Predictions of a model fitted to DFT for possibly hypothetical materials:

LaGaO3/PbZr0.25Ti0.75O3 heterojunction, (001) orientation, at the in-plane lattice constant of PrScO3; an ML model of a dielectric-dependent hybrid with spin–orbit coupling (remark: this method failed a lab check); E_v(first layer) - E_v(second layer) -0.98 eV
Ba0.5Pb0.5SnO3/PbTi0.5Ge0.5O3 heterojunction, (001) orientation, at the in-plane lattice constant of SrTiO3; an ML model of a dielectric-dependent hybrid with spin–orbit coupling (remark: this method failed a lab check); E_v(first layer) - E_v(second layer) -0.78 eV
Sr0.5Ca0.5TiO3/NaTaO3 heterojunction, (001) orientation, at the in-plane lattice constant of SrGeO3; an ML model of a dielectric-dependent hybrid with spin–orbit coupling (remark: this method failed a lab check); E_v(first layer) - E_v(second layer) 0.66 eV
Sr0.5Ca0.5HfO3/AgNbO3 heterojunction, (001) orientation, at the in-plane lattice constant of PrScO3; an ML model of a dielectric-dependent hybrid with spin–orbit coupling (remark: this method failed a lab check); E_v(first layer) - E_v(second layer) -1.29 eV
Ba0.5Pb0.5Hf0.25Sn0.75O3/KTaO3 heterojunction, (001) orientation, at the in-plane lattice constant of LaScO3; an ML model of a dielectric-dependent hybrid with spin–orbit coupling (remark: this method failed a lab check); E_v(first layer) - E_v(second layer) 0.21 eV
β-(Al0.125Ga0.875)2O3/β-Al0.75In0.5Ga0.75O3 heterojunction, (001) orientation, at the in-plane lattice constant of β-Al0.75Ga1.25O3; an ML model of a dielectric-dependent hybrid with spin–orbit coupling (remark: this method failed a lab check); E_v(first layer) - E_v(second layer) -0.20 eV
β-(Al0.25Ga0.75)2O3/β-Al0.5In0.25Ga1.25O3 heterojunction, (010) orientation, at the in-plane lattice constant of β-Al0.75Ga1.25O3; an ML model of a dielectric-dependent hybrid with spin–orbit coupling (remark: this method failed a lab check); E_v(first layer) - E_v(second layer) -0.07 eV
β-(Al0.25Ga0.75)2O3/β-Al1.25In0.25Ga0.5O3 heterojunction, (−201) orientation, at the in-plane lattice constant of β-Al0.75Ga1.25O3; an ML model of a dielectric-dependent hybrid with spin–orbit coupling (remark: this method failed a lab check); E_v(first layer) - E_v(second layer) 0.03 eV
CaHfO3/LaAl0.25Ga0.75O3 heterojunction, (001) orientation, at the in-plane lattice constant of BiAl0.25Sc0.75O3; an ML model of a dielectric-dependent hybrid with spin–orbit coupling (remark: this method failed a lab check); E_v(first layer) - E_v(second layer) -0.42 eV
SrZrO3/Sr0.5Pb0.5Hf0.75Ti0.25O3 heterojunction, (001) orientation, at the in-plane lattice constant of La0.5Bi0.5Al0.5Sc0.5O3; an ML model of a dielectric-dependent hybrid with spin–orbit coupling (remark: this method failed a lab check); E_v(first layer) - E_v(second layer) -1.40 eV
LaAlO3/LaAl0.5Y0.5O3 on LaAl0.75Y0.25O3(001); an ML model of a dielectric-dependent hybrid with spin–orbit coupling (remark: this method failed a lab check); E_v(first layer) - E_v(second layer) 0.07 eV
BiGaO3/NaSbO3 on PbSnO3(001); an ML model of a dielectric-dependent hybrid with spin–orbit coupling (remark: this method failed a lab check); E_v(first layer) - E_v(second layer) 1.27 eV
Sr0.5Ca0.5ZrO3/PbTiO3 heterojunction, (001) orientation, at the in-plane lattice constant of SrTiO3; an ML model of a dielectric-dependent hybrid with spin–orbit coupling (remark: this method failed a lab check); E_v(first layer) - E_v(second layer) -1.57 eV
AgTaO3/PbTiO3 heterojunction, (001) orientation, at the in-plane lattice constant of NaTa0.75Sb0.25O3; an ML model of a dielectric-dependent hybrid with spin–orbit coupling (remark: this method failed a lab check); E_v(first layer) - E_v(second layer) -0.54 eV
BaSn0.25Ti0.75O3/Ca0.5Pb0.5SnO3 heterojunction, (001) orientation, at the in-plane lattice constant of SrTiO3; an ML model of a dielectric-dependent hybrid with spin–orbit coupling (remark: this method failed a lab check); E_v(first layer) - E_v(second layer) -0.92 eV
CaSnO3/BiScO3 heterojunction, (001) orientation, at the in-plane lattice constant of PrScO3; an ML model of a dielectric-dependent hybrid with spin–orbit coupling (remark: this method failed a lab check); E_v(first layer) - E_v(second layer) -1.53 eV
SrSn0.75Ge0.25O3/Sr0.5Pb0.5Hf0.5Ti0.5O3 on KTaO3(001); an ML model of a dielectric-dependent hybrid with spin–orbit coupling (remark: this method failed a lab check); E_v(first layer) - E_v(second layer) -1.45 eV
Ba0.5Pb0.5HfO3/K0.5Ag0.5NbO3 heterojunction, (001) orientation, at the in-plane lattice constant of LaAl0.5Sc0.5O3; an ML model of a dielectric-dependent hybrid with spin–orbit coupling (remark: this method failed a lab check); E_v(first layer) - E_v(second layer) 0.26 eV
BiInO3/SrZr0.5Sn0.5O3 heterojunction, (001) orientation, at the in-plane lattice constant of SrTiO3; an ML model of a dielectric-dependent hybrid with spin–orbit coupling (remark: this method failed a lab check); E_v(first layer) - E_v(second layer) 1.50 eV
β-Al0.5Ga1.5O3/β-Al1.25In0.25Ga0.5O3 on β-Al0.25Ga1.75O3(−201); an ML model of a dielectric-dependent hybrid with spin–orbit coupling (remark: this method failed a lab check); E_v(first layer) - E_v(second layer) 0.07 eV
β-(Al0.75In0.25)2O3/β-Al0.25In0.25Ga1.5O3 heterojunction, (−201) orientation, at the in-plane lattice constant of β-In0.5Ga1.5O3; an ML model of a dielectric-dependent hybrid with spin–orbit coupling (remark: this method failed a lab check); E_v(first layer) - E_v(second layer) -0.25 eV
KTaO3/PbSnO3 heterojunction, (001) orientation, at the in-plane lattice constant of KTaO3; an ML model of a dielectric-dependent hybrid with spin–orbit coupling (remark: this method failed a lab check); E_v(first layer) - E_v(second layer) -0.60 eV
BiAl0.5Sc0.5O3/Sr0.5Ca0.5Zr0.5Hf0.5O3 heterojunction, (001) orientation, at the in-plane lattice constant of Ba0.5Ca0.5Zr0.75Ti0.25O3; an ML model of a dielectric-dependent hybrid with spin–orbit coupling (remark: this method failed a lab check); E_v(first layer) - E_v(second layer) 1.11 eV
YScO3/BaSn0.5Ti0.5O3 heterojunction, (001) orientation, at the in-plane lattice constant of SrSnO3; an ML model of a dielectric-dependent hybrid with spin–orbit coupling (remark: this method failed a lab check); E_v(first layer) - E_v(second layer) 0.25 eV